Compound	Space group	System	Method	Remark	Result
orthorhombic ordered Sn0.75Ge0.25O2	Immm	substitutional F impurity at the O site (F_O), in the growth that favours it most	ML-r2SCAN with HSE06 band edges	further charges may be stable	formation energy ΔE_f with the Fermi level at the center of the bandgap -1.07 eV
monoclinic ordered AgGaSe1.5Te0.5	C2	interstitial Cu atom (Cu_i)	an ML model of the study of a defect (r2SCAN, against HSE06's band edges)	further charges may be stable	energy of formation of the defect with the Fermi energy at the gap centre, in the growth limit that favours it 1.04 eV